Machine-learning estimates, not calculations

estimated r²SCAN+rVV10 gives the MnAs(10-10)/Ti5Si3(10-11) interface a work of separation of 2.66 J m-2.

estimated r²SCAN+rVV10 predicts that the V(110)/PtO2(110) interface (remark: this method failed a lab check: work of separation) has a work of separation of 6.03 J m-2.

estimated r²SCAN+rVV10 predicts that Rh(001) on top of Ti-terminated Ti3SiC2(0001) (remark: this method has passed no lab check, and failed one on pairs that react) has a work of separation of 6.35 J m-2.

estimated r²SCAN+rVV10 predicts that the ScPt3(111)/WN(10-10) interface has a work of separation of 2.11 J m-2.

estimated r²SCAN+rVV10 gives the NdSe(100)/RbF(100) interface (remark: this method failed a lab check: work of separation) a work of separation of 0.4 J m-2.

estimated r²SCAN+rVV10 gives Fm-3m KBr(100) on R-3m RbLaSe2(10-14) a work of separation of 0.51 J m-2.

estimated r²SCAN+rVV10 gives the Al(100)/LiTl(111) interface a work of separation of 1.24 J m-2.

estimated r²SCAN+rVV10 gives the AlB2(10-12)/Y2BiO2(001) interface a work of separation of 2.61 J m-2.

estimated r²SCAN+rVV10 predicts that W(110) on top of IrO2(110) (remark: this method has passed no lab check, and failed one on pairs that react) has a work of separation of 4.22 J m-2.

estimated r²SCAN+rVV10 gives the BiI3(01-12)/Ge2Sb2Te5(0001) interface a work of separation of 0.21 J m-2.

estimated r²SCAN+rVV10 predicts that the BaSiF6(11-20)/NaF(100) interface has a work of separation of 0.4 J m-2.

estimated r²SCAN+rVV10 gives Pm-3m MgAu(110) on I-42m Cu2CdSnTe4(001) (remark: this method failed a lab check: work of separation) a work of separation of 0.85 J m-2.

estimated r²SCAN+rVV10 gives I4/mmm NbGa3(112) on P-43m Cu3VSe4(110) (remark: this method failed a lab check: work of separation) a work of separation of 1.18 J m-2.

estimated r²SCAN+rVV10 gives AgMg(110) on top of LaAlO3(10−10) (remark: this method failed a lab check: a work of adhesion's change between two substrates) a work of separation of 0.94 J m-2.

estimated r²SCAN+rVV10 gives I-42d CuAlTe2(110) on Pnma LaYO3(100) a work of separation of 1.38 J m-2.

estimated r²SCAN+rVV10 predicts that Co(0001) on top of Ta3N5(110) (remark: this method failed its lab check) has a work of separation of 2.23 J m-2.

estimated r²SCAN+rVV10 predicts that the Ti4O5(100)/Ni5Ge3(100) interface has a work of separation of 2.94 J m-2.

estimated r²SCAN+rVV10 predicts that the Rh(100)/KZnF3(100) interface (remark: this method failed a lab check: work of separation) has a work of separation of 1.05 J m-2.

estimated r²SCAN+rVV10 predicts that the Nb4N5(001)/AuSn(10-11) interface has a work of separation of 1.3 J m-2.

estimated r²SCAN+rVV10 predicts that the NbRh3(111)/V3S(101) interface has a work of separation of 4.12 J m-2.

estimated r²SCAN+rVV10 gives Li(110) on Ta-ended TaN(0001) (ε-TaN structure) (remark: this method has passed no lab check, and failed one on pairs that react) a work of separation of 2.91 J m-2.

estimated r²SCAN+rVV10 predicts that the ScPt(110)/Ca4Bi2O(001) interface (remark: this method failed a lab check: work of separation) has a work of separation of 1.33 J m-2.

estimated r²SCAN+rVV10 predicts that the Zr3O(10-11)/Tc(0001) interface has a work of separation of 3.69 J m-2.

estimated r²SCAN+rVV10 gives Immm Ti3B4(001) on P6/mmm MgB2(10-10) a work of separation of 5.28 J m-2.

estimated r²SCAN+rVV10 gives Cmcm LaRh(010) on Im-3m V(110) a work of separation of 2.86 J m-2.

estimated r²SCAN+rVV10 predicts that the Li3P(0001)/SbI3(0001) interface has a work of separation of 0.46 J m-2.

estimated r²SCAN+rVV10 predicts that the YH2(111)/PbF2(111) interface (remark: this method failed a lab check: work of separation) has a work of separation of 0.8 J m-2.

estimated r²SCAN+rVV10 predicts that the Na(110)/ZnSnP2(101) interface (remark: this method failed a lab check: work of separation) has a work of separation of 1.33 J m-2.

estimated r²SCAN+rVV10 predicts that P-62m TaN(10-10) on Pmmn Cu3Al(100) has a work of separation of 3.2 J m-2.

estimated r²SCAN+rVV10 predicts that the FeSn(10-10)/SmRh(100) interface has a work of separation of 3.45 J m-2.

estimated r²SCAN+rVV10 predicts that Sr(001) on top of Ti-terminated Ti2AlN(0001) (remark: this method has passed no lab check, and failed one on pairs that react) has a work of separation of 1.84 J m-2.

estimated r²SCAN+rVV10 gives Pt(001) on top of VSi2(11−21) (remark: this method has passed no lab check, and failed one on pairs that react) a work of separation of 4.82 J m-2.